| Compound | Symmetry | Case | Theory | Result |
|---|---|---|---|---|
| BaEu4Ag5 | P4/mmm | (105) surface | ML-DFT-r2SCAN | specific surface energy 0.62 J/m^2 |
| Ti7H6Bi2 | Fm-3m | - | ML-DFT-r2SCAN | bulk modulus B0 110 GPa |